These calculated values have been blurred a little, so none is exact

| Formula | Space group | Case | Theory | Transition level above valence band (-1/-2) [eV] |
|---|---|---|---|---|
| monoclinic ZrO2 | P21/c | Nb on Zr's site next to interstitial H | approximate HSE | 4.4 |